Machine-learning estimates, not calculations

cubic ZrOS (100) covered by W (110) [Im-3m]
functional: estimated r2SCAN+rVV10
remark: this method failed a lab check: work of separation
work of separation: 2.72 J/m²

P6/mmm ThNi2(0001) on Pm-3m ScPt3(111)
functional: estimated r2SCAN+rVV10
work of separation: 3.79 J/m²

hexagonal Sc<sub>5</sub>Ge<sub>3</sub> (0001) covered by cubic Pd (110)
functional: estimated r2SCAN+rVV10
work of separation: 4.92 J/m²

cubic ScAl<sub>3</sub> (100) covered by cubic Al (111)
functional: estimated r2SCAN+rVV10
work of separation: 1.98 J/m²

tetragonal Cu<sub>2</sub>ZnSiTe<sub>4</sub> (001) covered by tetragonal LaSF (001)
functional: estimated r2SCAN+rVV10
work of separation: 0.9 J/m²

cubic LiGa (110) covered by cubic ScS (100)
functional: estimated r2SCAN+rVV10
work of separation: 1 J/m²

interface between TiAl (101) and HfSi (111)
functional: estimated r2SCAN+rVV10
remark: this method has passed no lab check, and failed one on pairs that react
work of separation: 3.08 J/m²

P42/mnm RuIn3(101) on Fm-3m CaO(100)
functional: estimated r2SCAN+rVV10
work of separation: 0.72 J/m²

Fm-3m Ni(100) on Pnma NiGe(001)
functional: estimated r2SCAN+rVV10
work of separation: 3.77 J/m²

interface between Re (0001) and BaF<sub>2</sub> (111)
functional: estimated r2SCAN+rVV10
remark: this method failed a lab check: a work of adhesion's change between two substrates
work of separation: 0.67 J/m²

cubic KF (100) covered by cubic AuZn (110)
functional: estimated r2SCAN+rVV10
remark: this method failed a lab check: work of separation
work of separation: 0.39 J/m²

cubic Ac (110) covered by cubic NdB<sub>6</sub> (111)
functional: estimated r2SCAN+rVV10
work of separation: 1.61 J/m²